Rough figures, taken from calculations and perturbed at random.

We consider the vacancy-Ti pair (V(O)–Ti(Hf)) in tetragonal HfSiO4 (I4_1/amd, tetragonal), for which the approximate HSE06 E_bind (Ti(Hf)^× + V(O)^× -> (Ti(Hf)–V(O))^×, energy cost of separating the pair) is 0.1 eV.
Entry for Te on As's site next to Te on As's site in zinc-blende GaAs (F-43m): approximate HSE06 E_bind (p-type limit, E_F = E_v, energy cost of separating the pair) = -0.19 eV.
We consider the Si-B pair (Si(N)–B(Si)) in β-Si3N4 (remark: B_Si–Si_N(0) can rearrange into a lower defect; B_Si–Si_N(-2) can rearrange into a lower defect; B_Si–Si_N can rearrange into a lower defect), for which the approximate r2SCAN (0/−2) thermodynamic transition level above the valence band edge is about 2.86 eV.
Q: What is the approximate r2SCAN relative energy of the most stable configuration found at 3.56 Å separation (q = +2, closest pair set to zero) for the Ge-F pair (Ge(Al)–F(O)) in α-Al2O3? A: about -0.18 eV.
With exchange and correlation described by approximate r2SCAN, the (−2/−4) thermodynamic transition level above the valence band edge for the vacancy-Sn pair (V(Hf)–Sn(Hf)) in monoclinic HfO2 (P2_1/c, monoclinic) (remark: the host may rearrange around Sn_Hf–v_Hf(-2); Sn_Hf–v_Hf(-4) may not be converged; Sn_Hf–v_Hf can rearrange into a lower defect) is about 1.3 eV.
Approximate r2SCAN | migration of the S(O)–V(O) pair in polar orthorhombic HfO2 (Pca2_1, orthorhombic, doubly positive) | upper-bound migration barrier for 3D percolation | about 2.17 eV
Within approximate r2SCAN, the site energy for Ga-site substitution in the third atomic plane of GaN (referenced to the main interfacial site) for Cd replacing Al or Ga at the interface of Al0.25Ga0.75N grown on GaN(0001) (2.85 × 10¹⁴ atoms per square centimeter) comes to 0.0 eV.
Applied to the TiSi2(010) (Cmcm)/rhombohedral Sb2Te3(0001) interface (remark: this method failed a lab check: work of separation), approximate r2SCAN+rVV10 gives the work of separation as 0.96 J/m^2.
The approximate HSE06 result for the (+1/0) thermodynamic transition level below the conduction band edge of F on S's site next to Se on S's site in 2H-MoS2 (P63/mmc) (remark: F_S–Se_S(0) has its parts in two layers) is 0.8 eV.
For a Σ13(320) grain boundary in Mo with its roomy atom taken out and its tight atom taken out, approximate r2SCAN (Ansatz, on a learned potential's structure, mesh ang: 32) gives the segregation energy normalised per defect as about -2.1 eV.
Evaluating the VBO (CdZnTe2 − SnSe) for SnSe(100) (Pnma) covered by tetragonal CdZnTe2(100) [zincblende (110)] with approximate r2SCAN+rVV10 with HSE06 band edges gives -0.22 eV.
